Neural-network predictions for materials that may not exist:

ML-HSE06 + SOC run on In0.125Al0.3125Ga0.5625N/GaN on ZnO(0001) (remark: this method failed a lab check) finished: VBM of the first layer relative to the second layer = -0.13 eV